Estimates for ideal, clean interfaces

{"formula": "CuZn(110)/wurtzite-structured BeO(10−10) interface", "xc": "surrogate r²SCAN+rVV10", "remark": "this method failed a lab check: a work of adhesion's change between two substrates", "ideal work of separation (W_sep) [J/m2]": 0.66}
{"formula": "Nb5Se4(110) (I4/m) on top of KBr(110) (Fm-3m)", "xc": "surrogate r²SCAN+rVV10", "remark": "this method failed a lab check: work of separation", "separation work [J/m2]": 0.32}
{"formula": "Au(110) (Fm-3m) on top of CoCr2O4(110) (Fd-3m)", "xc": "surrogate r²SCAN+rVV10", "remark": "this method failed a lab check: work of separation", "separation work [J/m2]": 1.18}
{"formula": "SrPd5(10-10) (P6/mmm) on top of LiZnN(100) (F-43m)", "xc": "surrogate r²SCAN+rVV10", "remark": "this method failed a lab check: work of separation", "separation work [J/m2]": 2.33}
{"formula": "DyH2(110) (Fm-3m) on top of SrF2(111) (Fm-3m)", "xc": "surrogate r²SCAN+rVV10", "remark": "this method failed a lab check: work of separation", "separation work [J/m2]": 0.48}
{"formula": "LaRh2(110) (Fd-3m) on top of Fe(110) (Im-3m)", "xc": "surrogate r²SCAN+rVV10", "separation work [J/m2]": 3.49}
{"formula": "TiH2(112) (I4/mmm) on top of BiAlO3(11-20) (R3c)", "xc": "surrogate r²SCAN+rVV10", "remark": "this method failed a lab check: work of separation", "separation work [J/m2]": 2.26}
{"formula": "P63mc ZnO(11-20) on Pnma LaInO3(110)", "xc": "surrogate r²SCAN+rVV10", "separation work [J/m2]": 1.63}